Rough figures, taken from calculations and perturbed at random.

Approximate r²SCAN with hybrid band edges puts the electron barrier for Sc0.8Y0.2O1.5/MoS2 monolayer (remark: a learned potential made the glass; this method failed its lab check) at 3.0 eV.
Within approximate r²SCAN with HSE06 band edges, the electron barrier for InP (100) covered by RhGe (remark: this method failed a lab check: a barrier's change between two contacts on one III–V crystal; this method failed a lab check: a barrier's change between two nitrides or other such compounds on Si or Ge) comes to 0.52 eV.
According to approximate r²SCAN+rVV10 with HSE06 band edges, the electron barrier for a rhombohedral NiS (02-21)/cubic Ge (110) Schottky contact (remark: this method failed a lab check: a barrier's change between two metals on one substrate) equals 0.86 eV.
With approximate r²SCAN+rVV10 with HSE06 band edges, the electron barrier for a hexagonal Pr (0001)/tetragonal HfSiO4 (101) Schottky contact (remark: this method failed a lab check: a barrier's change between two metals on one substrate; 4f levels left out) is 2.7 eV.
Method: approximate r²SCAN with hybrid band edges; property: electron barrier; structure: amorphous Ta0.6Dy0.4O2.1 on GaN (remark: a learned potential made the glass; this method failed a lab check: barrier for electrons; 4f levels left out); value: about 1.8 eV.
In the approximate r²SCAN+rVV10 with HSE06 band edges description of a W (110) [Im-3m]/cubic SrTiO3 (110) Schottky contact (remark: this method failed a lab check: a barrier's change between two metals on one substrate), the electron barrier is about 0.13 eV.
Approximate r²SCAN with HSE06 band edges electron barrier for InAlP2 (001) covered by Ti2N (remark: this method failed its lab check): 1.0 eV.
When Ni(001) on ZrO2(101) (tetragonal zirconia structure) is treated with approximate r²SCAN+rVV10 with HSE06 band edges, the electron barrier is 1.98 eV.
Approximate r²SCAN with hybrid band edges predicts the electron barrier for amorphous Ta0.6Ca0.4O1.9 on GaN (remark: a learned potential made the glass; this method failed a lab check: barrier for electrons) to be about 1.70 eV.
In this work, the electron barrier for Nb(110) on LiYF4(101) (scheelite structure) at the approximate r²SCAN+rVV10 with HSE06 band edges level is about 3.57 eV.
The approximate r²SCAN+rVV10 with HSE06 band edges electron barrier for monolayer BiOBr on Al(100) (remark: this method failed a lab check: a barrier's change between two contacts, against spectra) is -0.88 eV.
[approximate r²SCAN with HSE06 band edges] The electron barrier for AlGaN2 (0001) covered by Pt3Zn (remark: this method failed its lab check) is 2.3 eV.
Approximate r²SCAN with HSE06 band edges electron barrier for ScGa3 on GaAs(001) (remark: this method failed its lab check): about 0.10 eV.
For Co (0001) on KCl (001), the approximate r²SCAN+rVV10 with HSE06 band edges electron barrier is 2.91 eV.
The approximate r²SCAN+rVV10 with HSE06 band edges result for the electron barrier of a trigonal Ta2N (0001)/rhombohedral MoS2 (0001) Schottky contact (remark: this method failed a lab check: a barrier's change between two metals on one substrate) is 0.97 eV.
With approximate r²SCAN+rVV10 with HSE06 band edges, the electron barrier for a hexagonal Ti5Si3 (10-10)/cubic Y2O3 (110) Schottky contact (remark: this method failed a lab check: a barrier's change between two metals on one substrate) is 0.70 eV.
